## beta-TeO3, Nb replacing Te
ML-HSE06 results
remark: further charges may be stable
(0/-) defect level above the top of the valence band: 1.0 eV

## monoclinic Ag2Ga2Se3S [C2, monoclinic], vacancy on the S sublattice
ML-r2SCAN with HSE06 band edges results
remark: further charges may be stable
(0/-) defect level above the top of the valence band: 1.4 eV

## rhombohedral K2Sr(SeO4)2 [R-3m, rhombohedral], C replacing O
ML-r2SCAN with HSE06 band edges results
remark: further charges may be stable
(0/-) defect level above the top of the valence band: 4.5 eV

## orthorhombic AgAlTeSe [I212121, orthorhombic], As replacing Te
ML-HSE06 results
remark: further charges may be stable
(0/-) defect level above the top of the valence band: 0.7 eV

## rhombohedral Li3TeSe3Cl [R3m, rhombohedral], vacancy on the Li sublattice
ML-r2SCAN+rVV10 with HSE06 band edges results
remark: further charges may be stable
(0/-) defect level above the top of the valence band: 0.7 eV

## trigonal Ge3SiO8 [P3221, trigonal], Fe replacing Ge
ML-r2SCAN with HSE06 band edges results
remark: further charges may be stable
(0/-) defect level above the top of the valence band: 3.0 eV

## rhombohedral CaBe3(CO3)4 [R32, rhombohedral], Pd replacing Ca
ML-DD-RSH-CAM results
remark: further charges may be stable
(0/-) defect level above the top of the valence band: 6.5 eV

## triclinic La4Zr3O12 [P1, triclinic], Nb replacing Zr
ML-r2SCAN with HSE06 band edges results
remark: further charges may be stable
(0/-) defect level above the top of the valence band: 4.6 eV

## scheelite ZrGeO4, vacancy on the O sublattice
ML-DD-RSH-CAM results
remark: further charges may be stable
(0/-) defect level above the top of the valence band: 6.1 eV

## orthorhombic CuGaSeS [I212121, orthorhombic], C replacing S
ML-r2SCAN with HSE06 band edges results
remark: further charges may be stable
(0/-) defect level above the top of the valence band: 0.4 eV

## SrAl2Sb2O7 [R32], N on O's site
ML-HSE06 results
remark: further charges may be stable
(0/-) defect level above the top of the valence band: 2.1 eV

## trigonal ZnAl2C2 [P-3m1, trigonal], B replacing C
ML-HSE06 results
remark: further charges may be stable
(0/-) defect level above the top of the valence band: 0.3 eV

## C10H11N3OS [P-1], S on O's site
ML-r2SCAN+rVV10 with HSE06 band edges results
remark: further charges may be stable
(0/-) defect level above the top of the valence band: 3.5 eV

## P [Cmce], Ge on P's site
ML-HSE06 results
remark: further charges may be stable
(0/-) defect level above the top of the valence band: 0.0 eV

## hexagonal BaHfSi3O9 [P-6c2, hexagonal], K replacing Ba
ML-r2SCAN with HSE06 band edges results
remark: further charges may be stable
(0/-) defect level above the top of the valence band: 1.3 eV

## K2Sc2TiS6 [C2/m], S on Ti's site
ML-DD-RSH-CAM results
remark: further charges may be stable
(0/-) defect level above the top of the valence band: 1.7 eV

## rhombohedral DyOF, Mg replacing Dy
ML-r2SCAN with HSE06 band edges results
remark: further charges may be stable; 4f levels left out
(0/-) defect level above the top of the valence band: 1.4 eV

## RhSbS3 [Pnma], Mn on Rh's site
ML-r2SCAN with HSE06 band edges results
remark: further charges may be stable
(0/-) defect level above the top of the valence band: 0.6 eV

## GdLu2H3O3 [Pnma], K on H's site
ML-r2SCAN with HSE06 band edges results
remark: further charges may be stable
(0/-) defect level above the top of the valence band: 3.4 eV

## orthorhombic RbBF4 [Pnma, orthorhombic], vacancy on the F sublattice
ML-r2SCAN with HSE06 band edges results
remark: further charges may be stable
(0/-) defect level above the top of the valence band: 8.6 eV

## ZnAlPS [P3m1], interstitial S
ML-HSE06 results
remark: further charges may be stable
(0/-) defect level above the top of the valence band: 2.1 eV

## monoclinic Ca(SeCN)2 [C2/c, monoclinic], Li replacing Ca
ML-r2SCAN with HSE06 band edges results
remark: further charges may be stable
(0/-) defect level above the top of the valence band: 0.9 eV

## AgAlSe2 [I-42d], Ga on Al's site
ML-HSE06 results
remark: further charges may be stable
(0/-) defect level above the top of the valence band: 2.5 eV

## triclinic Y3Mg2ZnP3S3 [P1, triclinic], C replacing P
ML-HSE06 results
remark: further charges may be stable
(0/-) defect level above the top of the valence band: 0.2 eV

## trigonal Sr3Mg2Cu2As4 [P-3m1, trigonal], Si replacing As
ML-HSE06 results
remark: further charges may be stable
(0/-) defect level above the top of the valence band: 0.0 eV

## hexagonal RhSCN [P63mc, hexagonal], O replacing N
ML-HSE06 results
remark: further charges may be stable
(0/-) defect level above the top of the valence band: 1.8 eV

## orthorhombic Cd4O3Te [Pmn21, orthorhombic], Sb replacing Te
ML-r2SCAN+rVV10 with HSE06 band edges results
remark: further charges may be stable
(0/-) defect level above the top of the valence band: 0.8 eV

## monoclinic Ba2TaN3 [C2/c, monoclinic], vacancy on the Ta sublattice
ML-r2SCAN with HSE06 band edges results
remark: further charges may be stable
(0/-) defect level above the top of the valence band: 2.3 eV

## orthorhombic Ag2BiF5 [Pnma, orthorhombic], vacancy on the Ag sublattice
ML-HSE06 results
remark: further charges may be stable
(0/-) defect level above the top of the valence band: 0.7 eV

## BaCO3 [Pnma], Cl on O's site
ML-r2SCAN with HSE06 band edges results
remark: further charges may be stable
(0/-) defect level above the top of the valence band: 3.7 eV

## tetragonal S4H6CuN3 [I-42d, tetragonal], Te replacing N
ML-r2SCAN+rVV10 with HSE06 band edges results
remark: further charges may be stable
(0/-) defect level above the top of the valence band: 1.8 eV

## monoclinic Te6As2PtS3O15 [Cm, monoclinic], vacancy on the Pt sublattice
ML-r2SCAN+rVV10 with HSE06 band edges results
remark: further charges may be stable
(0/-) defect level above the top of the valence band: 0.7 eV